Formula & Symmetry & Method & Electronic polarizability volume [Å³ per formula unit] \\
\hline
BaZnSb2Pb2WO10 & I4/mmm & ML-r2SCAN+U and HSE06 & 34.4 \\